{"compound": "a-(Ta2O5)0.399(GeO2)0.462(BaO)0.14", "method": "ML-r2SCAN+rVV10", "remark": "a learned potential made the glass", "mass density (ρ) [g/cm3]": 6.31}
{"compound": "a-Ge17As12Se71 (at.%)", "method": "ML-r2SCAN+rVV10", "remark": "a learned potential made the glass", "mass density (ρ) [g/cm3]": 4.20}
{"compound": "a-In12Sb9Se79 (at.%)", "method": "ML-r2SCAN+rVV10", "remark": "a learned potential made the glass", "mass density (ρ) [g/cm3]": 4.88}
{"compound": "a-Sn16As12Se72 (at.%)", "method": "ML-r2SCAN+rVV10", "remark": "a learned potential made the glass", "mass density (ρ) [g/cm3]": 4.63}